Estimates for ideal, clean interfaces

Formula & Method & Remark & Work of separation [J m⁻²] \\
\hline
Pnma IrSi(011) on P2/c ZnWO4(110) & estimated r2SCAN+rVV10 & this method failed a lab check: work of separation & 2.44 \\
iron(110)/tantalum carbide (001) stack & estimated r2SCAN+rVV10 & this method has passed no lab check, and failed one on pairs that react & 3.38 \\
Pm$\bar{3}$m Sc$_3$InN(110) grown on P$\bar{6}$2m palladium silicide (11$\bar{2}$1) & estimated r2SCAN+rVV10 & - & 2.68 \\
Pm$\bar{3}$m TiTc(100) grown on Im$\bar{3}$m tungsten(111) & estimated r2SCAN+rVV10 & - & 5.85 \\
Pnma NaMgF3(010) on F-43m AlP(100) & estimated r2SCAN+rVV10 & - & 1.25 \\
Fm$\bar{3}$m Co$_2$MnAl(111) grown on Fm$\bar{3}$m platinum(111) & estimated r2SCAN+rVV10 & - & 4.99 \\
Pnma Ca$_3$AsN(100) grown on P4$_2$/mnm zinc fluoride (110) & estimated r2SCAN+rVV10 & - & 1.29 \\
Im$\bar{3}$m tantalum(110) grown on R$\bar{3}$m SmSI(0001) & estimated r2SCAN+rVV10 & this method failed a lab check: work of separation & 0.78 \\
Fm-3m Au(111) on Pm-3m ScAl3(110) & estimated r2SCAN+rVV10 & - & 3.06 \\
I41md NbP(101) on P63/mmc V2AlC(0001) & estimated r2SCAN+rVV10 & - & 4.52 \\
I4/mmm zirconium trialuminide (101) grown on I4/mmm tungsten disilicide (110) & estimated r2SCAN+rVV10 & - & 3.22 \\
Cmcm zirconium digermanide (021) grown on Fd$\bar{3}$m zinc aluminate (110) & estimated r2SCAN+rVV10 & this method failed a lab check: work of separation & 1.09 \\
P6$_3$/mcm Ta$_5$N$_6$(0001) grown on R$\bar{3}$c lanthanum aluminate (0001) & estimated r2SCAN+rVV10 & this method failed a lab check: work of separation & 2.65 \\
CuPd(110)/titanium monoboride (210) stack & estimated r2SCAN+rVV10 & this method has passed no lab check, and failed one on pairs that react & 4.05 \\
I4/mmm molybdenum disilicide (110) grown on Cmmm BiTi$_8$O$_7$(010) & estimated r2SCAN+rVV10 & - & 2.15 \\
Cmcm scandium monosilicide (001) grown on Pm$\bar{3}$m ScRh$_3$(100) & estimated r2SCAN+rVV10 & - & 4.74 \\
Pnma SrHfO3(101) on P42/ncm AuBr(001) & estimated r2SCAN+rVV10 & - & 0.4 \\
I4/mmm NbPd3(101) on Fm-3m LaMg3(111) & estimated r2SCAN+rVV10 & - & 3.52 \\
Pm$\bar{3}$m LaPb$_3$(111) grown on R$\bar{3}$m PtTe(0001) & estimated r2SCAN+rVV10 & - & 0.98 \\
R$\bar{3}$m KPrO$_2$(10$\bar{1}$4) grown on P$\bar{3}$m1 BaMg$_2$P$_2$(0001) & estimated r2SCAN+rVV10 & - & 0.85 \\
Fm-3m MgSe(100) on Ibam SiS2(010) & estimated r2SCAN+rVV10 & - & 0.35 \\
I4/mmm Y2BiO2(101) on P63/mmc Zr3Al3C5(0001) & estimated r2SCAN+rVV10 & - & 1.58 \\
P6$_3$/mmc Ta$_2$GaC(0001) grown on I4/mcm titanium diantimonide (101) & estimated r2SCAN+rVV10 & - & 3.5 \\
P4/mmm iron platinum (101) grown on Fm$\bar{3}$m rubidium chloride (110) & estimated r2SCAN+rVV10 & this method failed a lab check: work of separation & 0.47 \\